At the ML-DFT (r2SCAN) level, the (20-21) face of Ta10Ge6Si (space group P-31m) shows a surface energy γ of 1.97 J m-2.
At the ML-DFT (r2SCAN) level, the (110) face of Ga2TeS2 (space group I41md) shows a surface energy γ of 0.53 J m-2.
According to ML-DFT-PBEsol, the (20-1) surface of BiMoO4Cl (space group C2/m) has a surface energy γ of 0.22 J m-2.
According to ML-r²SCAN+U, the (20-1) face of MnSn4O5 (space group C2/m) has a surface energy γ of 0.27 J m-2.
At the ML-DFT (r2SCAN) level, the (01-12) face of NbSn2CrO6 (space group R3) shows a surface energy γ of 0.51 J m-2.
According to ML-r²SCAN+rVV10, the (110) face of PtMg (space group Pm-3m) has a surface energy γ of 1.58 J m-2.
At the ML-DFT (r2SCAN) level, the (110) face of HfTi8B6Rh2C2 (space group P4/mmm) shows a surface energy γ of 2.43 J m-2.
According to ML-r²SCAN+rVV10, the (230) face of InMg2PN4 (space group Pmn21) has a surface energy γ of 1.78 J m-2.
According to ML-DFT (r2SCAN), the (11-1) surface of Ir7MoN16 (space group P1) has a surface energy γ of 1.58 J m-2.
According to ML-DFT (r2SCAN), the (001) face of CaSrGe (space group Pnma) has a surface energy γ of 0.71 J m-2.
At the ML-r²SCAN+rVV10 level, the (121) face of GaInZnSe4 (space group I-4) shows a surface energy γ of 0.66 J m-2.
According to ML-DFT (r2SCAN), the (11-20) face of Pt3Co3Na6Ba6N5 (space group R3m) has a surface energy γ of 0.51 J m-2.